Output of a DFT surrogate for known or invented materials.

ML-r2SCAN+U run on BiNiReO6 [P42nm], at 300 K finished: kL (no isotope scattering) = 3.04 W/(m K)
ML-r2SCAN+rVV10 run on KTlIn2Te4 [P4/mcc] finished: incompressibility = 24.1 GPa
ML-HSE06 + SOC run on Al0.1875Ga0.8125As0.125Sb0.875/Al0.125Ga0.875Sb on InAs(001) (remark: this method failed a lab check) finished: hole barrier from the first layer into the second layer = -0.08 eV
ML-r2SCAN+rVV10 run on In(SeO3)Cl [P2_1/c], neutral O vacancy, O-rich conditions finished: defect formation energy = 2.79 eV
ML-r2SCAN+rVV10 run on bilayer Cu2HfS4 (remark: this method failed a lab check) finished: work of separation = 0.360 J m-2
ML-r2SCAN with HSE06 band edges run on Cd2SeTe(001)/AuCu interface (remark: this method failed a lab check) finished: n-type SBH = 0.11 eV
ML-r2SCAN with HSE06 band edges run on SiP2O7 [P6_3/m], Fe incorporated on the Si sublattice, at the chemical potential limit most favorable to the defect (remark: further charges may be stable) finished: defect formation energy with EF halfway between the VBM and CBM = 0.13 eV
ML-r2SCAN+rVV10 run on K3GdV2S8 [C2/c] finished: conduction-band effective mass = 2.18 m_e
ML-r2SCAN+rVV10 run on 73SiO2–12.4B2O3–14.6HfO2 glass (mol%) (remark: a learned potential made the glass) finished: Young modulus = 58 GPa
ML-r²SCAN run on RbZn2(BO3)F2 [R-3c] finished: ε_inf = 2.37
ML-r²SCAN run on Pt2Sn [Pnma] finished: intrinsic resistivity at 300 K = 23.0 μΩ-cm
ML-HSE run on Y6Al3Cu8GeS17 [R-3m] finished: predicted band gap Eg = 0.00 eV
ML-r2SCAN with HSE06 band edges run on TlInF4 [C2/c], F self-interstitial (remark: further charges may be stable) finished: (0/+) defect level above the top of the valence band = 1.08 eV
ML-r²SCAN run on FrSr(BH4)3 [P2_12_12] (remark: without LO-TO splitting) finished: highest optical phonon frequency at Γ = 2503 cm⁻¹
ML-HSE06 + SOC run on interface of Al0.1875Ga0.8125As with In0.375Al0.625As0.6875Sb0.3125 grown on GaAs(001) (remark: this method failed a lab check) finished: electron barrier from the first layer into the second layer = 0.02 eV
ML-r²SCAN run on CuGaSeS [I212121] finished: electronic part of the relative permittivity at the r²SCAN level = 8.4
ML-r2SCAN+rVV10 with HSE06 band edges run on monolayer MoSSe (Se side down) on a MoSi2(110) electrode (remark: this method failed a lab check) finished: n-type SBH = 0.65 eV
ML-r²SCAN run on Zr2Mn2Al2GaFe7 [R3m] finished: intraband plasma frequency = 2.25 eV
ML-r²SCAN run on ordered Ti3NTe1.5Se0.5 [C2/m] finished: heat of formation = -1.15 eV atom⁻¹
ML-r²SCAN run on BiCaVO5 [P2_1/c] finished: total (electronic + ionic) dielectric constant = 14.2
ML-r2SCANh run on SrMg7Zn4O12 [P3m1] finished: ε_inf = 3.47
ML-r²SCAN run on Sm6Cr3GaAgO20 [P1] finished: electronic part of the relative permittivity at the r²SCAN level = 4.68
ML-r²SCAN run on Sr3Ag4Ga4 [I4mm], neutral Sr vacancy, Sr-rich conditions finished: defect formation energy = 2.71 eV
ML-r2SCAN+rVV10 run on P0.76Hf0.24O1.117N0.842 glass (remark: a learned potential made the glass) finished: energy of formation ΔEf = -1.95 eV atom⁻¹
ML-r2SCAN+rVV10 run on TlCeZnS3 [Cmcm] finished: heat of formation = -1.42 eV atom⁻¹
ML-r²SCAN run on MnNi2AgN(111) slab [P4/mmm] finished: surface formation energy = 1.69 J m-2
ML-r²SCAN run on Ba3HfF10 [Cmcm], calculated at 300 K finished: kL (no isotope scattering) = 0.99 W/(m K)
ML-r²SCAN run on SrTaF7 [P-1] finished: ε_inf = 2.38
ML-DD-RSH-CAM run on cubic double perovskite Sr2ZnWO6, Co incorporated on the Zn sublattice (remark: further charges may be stable) finished: (0/+) defect level above the top of the valence band = 2.65 eV
ML-r2SCAN+rVV10 run on Au3HfTe4(221) slab [P-43m] finished: work function = 4.96 eV
ML-HSE run on Bi2TeS2 [P3m1] finished: predicted band gap Eg = 1.21 eV
ML-HSE run on InTaN2 [Pna2_1] finished: predicted band gap Eg = 2.03 eV